Estimated by a model fitted to DFT

Compound  Space group  System  Functional  Remark  Result
GaSb  F-43m  Ga-site Ca with an adjacent Ga vacancy carrying total charge +2, zinc-blende  ML-estimated r2SCAN  -  kinetic barrier to long-range diffusion 1.77 eV
wurtzite ZnO  -  +3 state of interstitial Mn  estimated r2SCAN  -  migration enthalpy 0.89 eV
sapphire (Al2O3)  -  Nb substituting for Al immediately neighbouring P on the O sublattice  ML-HSE06  -  reaction energy gain for Nb_Al(+1) + P_O(-1) → Nb_Al–P_O(0) 1.51 eV
bulk 2H-WSe2  -  S on Se's site next to interstitial Cu  ML-predicted HSE06  -  pair binding energy for a Fermi level at mid-gap 0.05 eV
baddeleyite (ZrO2)  -  complex of an As_O substitution and strontium substituting for zirconium  ML-predicted HSE06  -  binding energy for As_O(-1) + Sr_Zr(-2) → As_O–Sr_Zr(-3) -0.26 eV
crystalline InGaZnO4, with Ga and Zn ordered in rows  -  S at a site normally held by O next to a vacancy left by a missing Ga atom  ML-HSE06  shallow levels aren't counted  E(+3/+2) − E_VBM 1.39 eV
Si  Fd-3m  N substituting Si and migrating via a Si vacancy carrying total charge +1, diamond-cubic  ML-predicted r2SCAN  -  diffusion barrier 2.18 eV
orthorhombic Si2N2O  -  Y substituting for Si directly beside a single P atom replacing Si  estimated HSE06  shallow levels aren't counted  E(+1/0) − E_VBM 0.74 eV